{"compound": "Cd3SeS2", "space_group": "Pnma, no. 62", "method": "ML-r²SCAN+rVV10", "estimated energy band gap [eV]": 1.4}
{"compound": "Be2PtSe3(101)", "space_group": "P42/mmc, no. 131", "method": "ML-r2SCAN meta-GGA", "E_surf [J/m^2]": 0.7}
{"compound": "71.8SiO2–19.9Ta2O5–3.8Al2O3–4.5Sc2O3 glass (mol%)", "method": "an ML model of a learned potential", "density (d) [g/cc]": 3.8}
{"compound": "MnCo3Al4", "space_group": "I4/mmm, no. 139", "method": "ML-r2SCAN meta-GGA", "bare plasma frequency ωpl [eV]": 3.6}
{"compound": "Ga15Se52S33 glass", "method": "ML-r²SCAN with HSE06's shift", "remark": "a learned potential made the glass; this method failed a lab check", "estimated band gap energy by the Tauc method [eV]": 1.4}
{"compound": "ThMnZn4", "space_group": "F-43m", "system": "(111) surface", "method": "ML-RPBE", "carbon adsorption energy calculated with the RPBE functional [eV]": 2.3}
{"compound": "TiO2(101) (P42/mnm)/orthorhombic Mo2C(101) stack", "method": "ML-r²SCAN+rVV10", "remark": "this method failed a lab check", "W_sep [J/m^2]": 2.4}
{"compound": "MnAuPt", "space_group": "Imm2", "system": "(011) surface", "method": "ML-r2SCAN meta-GGA", "E_surf [J/m^2]": 1.5}
{"compound": "NaBi3O4Cl2", "space_group": "Amm2, no. 38", "method": "ML-r2SCAN meta-GGA", "incompressibility [GPa]": 50}
{"compound": "Pt3Sn(111)–1L-phosphorene interface", "method": "ML-r²SCAN+rVV10 with HSE06 band edges", "remark": "this method failed a lab check", "electron Schottky barrier [eV]": 0.4}
{"compound": "lithium aluminum diselenide (LiAlSe2)", "space_group": "R-3m, no. 166", "system": "Li interstitial migration, path: the easiest", "method": "ML-r²SCAN on a learned potential's paths", "migration energy [eV]": 0.3}
{"compound": "62Al2O3–38Ta2O5 glass (mol%)", "method": "ML-r2SCAN meta-GGA", "remark": "a learned potential made the glass", "zero-frequency dielectric constant": 12}
{"compound": "fcc Ag(110)/trigonal CaCd2P2(0001) stack", "method": "ML-r²SCAN+rVV10", "remark": "this method failed a lab check", "W_sep [J/m^2]": 1.3}
{"compound": "ordered GeTe0.75S0.25", "space_group": "P2/c, no. 13", "method": "ML-r²SCAN+rVV10", "me* [m₀]": 0.18}
{"compound": "Nb3CrGa2NF", "space_group": "P3m1", "method": "ML-r2SCAN meta-GGA", "bare plasma frequency ωpl [eV]": 3.0}
{"compound": "Ac2Be2O5", "space_group": "C2/c, no. 15", "method": "ML-r2SCAN meta-GGA", "hole eff. mass [m₀]": 2.0}
{"compound": "junction between GaAs1−xSbx (x = 0.25) and InAs1−xPx (x = 0.875), pseudomorphic on GaSb(001)", "method": "ML-HSE06 with spin–orbit coupling", "remark": "this method failed a lab check", "valence band step from InAs0.125P0.875 to GaAs0.75Sb0.25 [eV]": 0.6}
{"compound": "TiMo2C2", "space_group": "R-3m, no. 166", "method": "ML-r2SCAN meta-GGA", "bare plasma frequency ωpl [eV]": 5.2}
{"compound": "LaF3", "space_group": "Pm-3m", "method": "ML-GW (G₀W₀@r²SCAN)", "estimated energy band gap [eV]": 11.1}
{"compound": "Rh(001)/LaScO3(010)", "method": "ML-r²SCAN+rVV10 with HSE06 band edges", "electron Schottky barrier [eV]": 3.4}
{"compound": "Nb3In on GaN(0001)", "method": "ML-r²SCAN with HSE06 band edges", "remark": "this method failed a lab check", "electron Schottky barrier [eV]": 0.6}
{"compound": "Ti2ZnBi(110)", "space_group": "P4/mmm, no. 123", "method": "ML-r2SCAN meta-GGA", "E_surf [J/m^2]": 0.8}
{"compound": "SiAg8Se3S3", "space_group": "Cm, no. 8", "method": "ML-TASK", "estimated energy band gap [eV]": 1.3}
{"compound": "Ni8MoP5Pd2Pt3", "space_group": "Pca21", "method": "ML-r²SCAN+rVV10", "ΔEf [eV/atom]": -0.5}
{"compound": "MgCoSi2", "space_group": "R3c", "method": "ML-r2SCAN meta-GGA", "electrical resistivity at 300 K [uOhm cm]": 21}
{"compound": "Ba6Ga2Cu5Po3Te18O4", "space_group": "Cm, no. 8", "method": "ML-r2SCAN meta-GGA", "ΔEf [eV/atom]": -1.0}
{"compound": "junction between Al0.3125Ga0.6875As0.4375P0.5625 and InxAl1−xP (x = 0.3125), pseudomorphic on GaAs(110)", "method": "ML-HSE06 with spin–orbit coupling", "remark": "this method failed a lab check", "valence band step from In0.3125Al0.6875P to Al0.3125Ga0.6875As0.4375P0.5625 [eV]": 0.5}
{"compound": "V3Sc(PO4)6", "space_group": "R3", "method": "ML-r2SCAN meta-GGA", "me* [m₀]": 12}
{"compound": "Mg2DyNbO6", "space_group": "Fm-3m, no. 225", "method": "ML-HSE06 hybrid DFT", "remark": "4f levels left out", "estimated energy band gap [eV]": 4.3}
{"compound": "Na7Tl", "space_group": "Fm-3m, no. 225", "method": "ML-r2SCAN meta-GGA", "mean linear CTE at room temperature [×10⁻⁶ K⁻¹]": 40}
{"compound": "rock-salt NaI(100) on orthorhombic FeP2(101)", "method": "ML-r²SCAN+rVV10 with HSE06 band edges", "valence band step from FeP2 to NaI [eV]": -1.4}
{"compound": "junction between In0.3125Al0.4375Ga0.25N and GaN, pseudomorphic on AlN(0001)", "method": "ML-HSE06 with spin–orbit coupling", "remark": "this method failed a lab check", "valence band step from GaN to In0.3125Al0.4375Ga0.25N [eV]": 0.2}